Formula	Symmetry	Case	Theory	Work function Φ [eV]
Hf6Pa5Tl4Mo5O16	C2/m, No. 12	(11-2) surface plane	ML-r²SCAN	3.17
Y2W	I4/mmm, No. 139	(105) surface plane	ML-r²SCAN	3.04